Formula & Symmetry & Theory & Result \\
\hline
Na3SbS4 & #31 & ML-r2SCAN & electronic permittivity by r2SCAN 3.6 \\
TiY2O5 & #63 & ML-r2SCAN & electronic permittivity by r2SCAN 4.1 \\
Mo3CoCrSr2O15 & #76 & ML-HSE06 & electronic permittivity 3.5 \\
PdBa4P2 & #122 & ML-r2SCAN and r2SCAN+rVV10 & electronic permittivity 11 \\
MgYB3O7 & #67 & ML-r2SCAN & electronic permittivity 3.3 \\
Ta2Ca5As2O15 & #2 & ML-HSE06 & electronic permittivity 3.7 \\
ZnFe2O4 & P-3m1 & ML-r2SCAN+U and HSE06 & electronic permittivity 4.8 \\
CuBa5As3 & #193 & ML-r2SCAN & electronic permittivity by r2SCAN 11 \\